Estimated by a model fitted to DFT

ZrTe(11$\bar{2}$0) on top of Al(100); ML-r²SCAN+rVV10; W$_{sep}$: 1.44 J/m²
β-Co(110) on top of trigonal SiO$_2$(10$\bar{1}$0); ML-r²SCAN+rVV10 (remark: this method failed a lab check: work of separation); W$_{sep}$: 2.38 J/m²
P4/mmm BaNb4O6(001) on Fm-3m CrN(100); ML-r²SCAN+rVV10 (remark: this method failed a lab check: work of separation); W$_{sep}$: 2.72 J/m²
Pnma CaZrO3(001) on Pnma CsPbBr3(010); ML-r²SCAN+rVV10; W$_{sep}$: 0.71 J/m²
Pbcn V2C(110) on P3121 GaAsO4(01-12); ML-r²SCAN+rVV10 (remark: this method failed a lab check: work of separation); W$_{sep}$: 3.68 J/m²
Pb$_2$O$_3$(10$\bar{1}$) on top of LaOBr(001); ML-r²SCAN+rVV10; W$_{sep}$: 0.28 J/m²
MgSb$_2$O$_6$(100) on top of BaS(100); ML-r²SCAN+rVV10; W$_{sep}$: 0.91 J/m²
FeRh(110) on top of Pd$_7$Se$_4$(010); ML-r²SCAN+rVV10; W$_{sep}$: 2.9 J/m²
P6/mmm LaCu2(10-10) on P42/mnm Ti2N(110); ML-r²SCAN+rVV10; W$_{sep}$: 3.8 J/m²
P63/mmc Re(10-11) on R3c ZnSnO3(11-20); ML-r²SCAN+rVV10 (remark: this method failed a lab check: work of separation); W$_{sep}$: 3.1 J/m²
I4/mmm Ca2ZnN2(001) on F-43m InP(100); ML-r²SCAN+rVV10; W$_{sep}$: 1.16 J/m²
RuAl(100) on top of CoB(001); ML-r²SCAN+rVV10; W$_{sep}$: 5.31 J/m²
RuB$_2$(100) on top of TbMg(111); ML-r²SCAN+rVV10; W$_{sep}$: 3.29 J/m²
Sc$_3$InN(110) on top of ZrS$_2$(0001); ML-r²SCAN+rVV10 (remark: this method failed a lab check: work of separation); W$_{sep}$: 1.82 J/m²
ZrTe$_3$(001) on top of Ti$_8$C$_5$(01$\bar{1}$5); ML-r²SCAN+rVV10; W$_{sep}$: 1.77 J/m²
CuAu(001) on top of ZnF$_2$(101); ML-r²SCAN+rVV10 (remark: this method failed a lab check: work of separation); W$_{sep}$: 1 J/m²